# Properties predicted by machine learning for known or invented materials (not calculations)

Calculations on neutral V_{O} in Ba4Ir6O19 in No. 197 (O-rich limit) with ML-DFT (r2SCAN) yield a formation enthalpy of 1.32 eV.
Calculations on neutral V_{Ni} in La6Co9Ni3Pb10 in No. 164 (Ni-rich limit) with ML-DFT (r2SCAN) yield a formation enthalpy of -0.02 eV.
Calculations on neutral V_{S} in Sc3SB in No. 221 (S-rich limit) with ML-DFT (r2SCAN) yield a formation enthalpy of 5.14 eV.
Calculations on neutral V_{O} in Pb2GeTiO6 in No. 99 (O-rich limit) with ML-DFT (r2SCAN) yield a formation enthalpy of 4.36 eV.
With ML-DFT (r2SCAN), we obtain for neutral V_{Rb} in RbNpS2 in No. 166 (Rb-rich limit) a formation enthalpy of 2.18 eV.
Calculations on a neutral Ba vacancy in Ba3Sc2Cr2V2O5 in I4/mmm (Ba-rich) with ML-DFT (r2SCAN) yield a formation enthalpy of 2.61 eV.
Calculations on a neutral Cu vacancy in Cu2TeS3 in Cc (Cu-rich) with ML-r2SCAN+rVV10 yield a formation enthalpy of 0.50 eV.
Calculations on neutral V_{N} in CaTi3N4 in No. 139 (N-rich limit) with ML-DFT (r2SCAN) yield a formation enthalpy of 2.55 eV.
Calculations on a neutral S vacancy in Ag2ZnSnS4 in I-42m (S-rich) with ML-DFT (r2SCAN) yield a formation enthalpy of 1.62 eV.
With ML-DFT (r2SCAN), we obtain for a neutral Cu vacancy in Zr3ScCdCu4Au in P-62m (Cu-rich) a formation enthalpy of 1.18 eV.
Calculations on neutral V_{S} in Cr5S6 in No. 163 (S-rich limit) with ML-DFT (r2SCAN) yield a formation enthalpy of 2.72 eV.
Calculations on neutral V_{Sn} in Nb12SnGe3 in No. 2 (Sn-rich limit) with ML-DFT (r2SCAN) yield a formation enthalpy of 3.53 eV.
Calculations on neutral V_{O} in Ca3SmGa3TcB4O18 in No. 2 (O-rich limit) with ML-DFT (r2SCAN) yield a formation enthalpy of 3.01 eV.
With ML-DFT (r2SCAN), we obtain for neutral V_{Mo} in Ta7Mo5 in No. 65 (Mo-rich limit) a formation enthalpy of 3.37 eV.
Calculations on neutral V_{Y} in YMg2Ni2 in No. 36 (Y-rich limit) with ML-DFT (r2SCAN) yield a formation enthalpy of 3.22 eV.
Calculations on neutral V_{Zn} in Hf3ZnPt2O11 in No. 147 (Zn-rich limit) with ML-DFT (r2SCAN) yield a formation enthalpy of 5.32 eV.
Calculations on a neutral Pt vacancy in WPt7 in P-6m2 (Pt-rich) with ML-DFT (r2SCAN) yield a formation enthalpy of 0.56 eV.
With ML-DFT (r2SCAN), we obtain for neutral V_{N} in LiZr2N3 in No. 164 (N-rich limit) a formation enthalpy of 3.55 eV.
Calculations on neutral V_{O} in NiBiAlO4 in No. 91 (O-rich limit) with ML-DFT (r2SCAN) yield a formation enthalpy of 4.05 eV.
Calculations on neutral V_{Mg} in Mg3ZnB4Se6S4 in No. 51 (Mg-rich limit) with ML-DFT (r2SCAN) yield a formation enthalpy of 4.87 eV.
With ML-DFT (r2SCAN), we obtain for a neutral O vacancy in La7Sc8YO24 in Pm (O-rich) a formation enthalpy of 6.82 eV.
With ML-DFT (r2SCAN), we obtain for a neutral Cu vacancy in Cu7Al in P4/mmm (Cu-rich) a formation enthalpy of 0.94 eV.
With ML-DFT (r2SCAN), we obtain for a neutral Sn vacancy in ThRhSn in P-62m (Sn-rich) a formation enthalpy of 2.52 eV.
With ML-DFT (r2SCAN), we obtain for neutral V_{O} in Zn3MoO6 in No. 146 (O-rich limit) a formation enthalpy of 3.96 eV.
Calculations on neutral V_{Rh} in ScRh2Cd in No. 225 (Rh-rich limit) with ML-DFT (r2SCAN) yield a formation enthalpy of 1.16 eV.
With ML-DFT (r2SCAN), we obtain for neutral V_{O} in AgC3O3N2H3S in No. 14 (O-rich limit) a formation enthalpy of 1.99 eV.
With ML-r2SCAN+rVV10, we obtain for a neutral Hg vacancy in Hg3TeSe2 in Cc (Hg-rich) a formation enthalpy of 1.28 eV.
With ML-DFT (r2SCAN), we obtain for neutral V_{S} in Na2LaYS4 in No. 10 (S-rich limit) a formation enthalpy of 5.03 eV.
With ML-DFT (r2SCAN), we obtain for a neutral In vacancy in InSb(P2O7)2 in Pna21 (In-rich) a formation enthalpy of 12.06 eV.
Calculations on neutral V_{Zr} in Li4PrZrTe2Cl19 in No. 76 (Zr-rich limit) with ML-r2SCAN+rVV10 yield a formation enthalpy of 11.15 eV.
Calculations on neutral V_{Se} in Ni14Se5 in No. 62 (Se-rich limit) with ML-DFT (r2SCAN) yield a formation enthalpy of 2.14 eV.
Calculations on neutral V_{Mn} in Rb10Mn3Cl16 in No. 87 (Mn-rich limit) with ML-r2SCAN+rVV10 yield a formation enthalpy of 4.59 eV.